# Output of a DFT surrogate for real and hypothetical materials (not first-principles results)

* SrHf0.25Sn0.75O3/PbSnO3 on KNbO3(001): an ML model of a dielectric-dependent hybrid + spin-orbit coupling (remark: this method failed a lab check) conduction band offset (PbSnO3 relative to SrHf0.25Sn0.75O3) -1.2 eV
* interface of KNbO3 with La0.5Y0.5Sc0.75In0.25O3 grown on PrScO3(001): an ML model of a dielectric-dependent hybrid + spin-orbit coupling (remark: this method failed a lab check) conduction band offset (La0.5Y0.5Sc0.75In0.25O3 relative to KNbO3) 3.4 eV
* interface of Ba0.5Pb0.5Hf0.5Sn0.5O3 with BaTiO3 grown on BaSn0.25Ti0.75O3(001): an ML model of a dielectric-dependent hybrid + spin-orbit coupling (remark: this method failed a lab check) conduction band offset (BaTiO3 relative to Ba0.5Pb0.5Hf0.5Sn0.5O3) -1.2 eV
* LaLuO3/KNbO3 on LaInO3(001): an ML model of a dielectric-dependent hybrid + spin-orbit coupling (remark: this method failed a lab check) conduction band offset (KNbO3 relative to LaLuO3) -4.0 eV
* interface of La0.5Bi0.5Al0.75Sc0.25O3 with NaSbO3 grown on LaAlO3(001): an ML model of a dielectric-dependent hybrid + spin-orbit coupling (remark: this method failed a lab check) conduction band offset (NaSbO3 relative to La0.5Bi0.5Al0.75Sc0.25O3) -1.5 eV
* interface of β-Al1.5In0.25Ga0.25O3 with β-In0.5Al0.5GaO3 grown on β-In0.25Ga1.75O3(010): an ML model of a dielectric-dependent hybrid + spin-orbit coupling (remark: this method failed a lab check) conduction band offset (β-Al0.5In0.5GaO3 relative to β-Al1.5In0.25Ga0.25O3) -1.0 eV
* interface of β-Ga1.75In0.25O3 with β-Ga0.5Al1.5O3 grown on β-Al1.25Ga0.75O3(010): an ML model of a dielectric-dependent hybrid + spin-orbit coupling (remark: this method failed a lab check) conduction band offset (β-Al1.5Ga0.5O3 relative to β-In0.25Ga1.75O3) 1.9 eV
* Y0.5Bi0.5GaO3/KNbO3 on SrZr0.5Ti0.5O3(001): an ML model of a dielectric-dependent hybrid + spin-orbit coupling (remark: this method failed a lab check) conduction band offset (KNbO3 relative to Y0.5Bi0.5GaO3) -1.8 eV